A fitted model's guesses for known or invented materials (not simulated directly):

formula, symmetry, system, theory, remark, result
YSb on Si(001), -, -, ML-r2SCAN with HSE06 band edges, this method failed a lab check, n-type Schottky barrier height 0.30 eV
Sr-Rh-Ga compound Sr8RhGa2, C2/m, -, ML-r2SCAN+rVV10, -, estimated VBM–CBM gap 0.00 eV
potassium lutetium magnesium oxide (KLuMg4O6), R-3m, temperature: 300, ML-DFT (r2SCAN), -, r2SCAN-BTE orientationally averaged lattice thermal conductivity at room temperature in the isotopically pure limit 17.3 W m⁻¹ K⁻¹
"glassy magnesium silicon titanium oxynitride (Si/(Mg+Si+Ti) = 0.22, Ti/(Mg+Si+Ti) = 0.1, N/(N+O) = 0.1)", -, -, ML-hybrid DFT (HSE06), a learned potential made the glass, estimated Eg including tail states 4.10 eV
SbIr3, Pm-3m, (211) facet, ML-DFT (PBEsol), -, electron work function 4.87 eV
tantalum germanide (Ta5Ge3), Cmcm, (110) facet, ML-DFT (r2SCAN), -, electron work function 4.37 eV
amorphous Ge26Ga17S27Te30, -, -, ML-r2SCAN+D3, a learned potential made the glass, formation energy per atom -0.24 eV/atom
barium palladium oxide (BaPdO3), I4/m, Ba_i, ML-r2SCAN with HSE06 band edges, further charges may be stable, charge-state transition level (+1/0) referenced to the VBM 2.02 eV
SnTc/amorphous ZrO2 interface, -, -, ML-DFT (r2SCAN), a learned potential made the glass; this method failed a lab check, effective work function 4.29 eV
Ti4CrC3, P63/mmc, -, ML-DFT (r2SCAN), -, ΔEf -0.69 eV/atom
Ag-In compound AgIn2, Cmmm, (010) facet, ML-DFT (r2SCAN), -, ΔE_H* (r2SCAN) 0.42 eV
Ti-V-W-Co compound TiVWCo9, R3m, -, ML-DFT (r2SCAN), -, estimated VBM–CBM gap 0.00 eV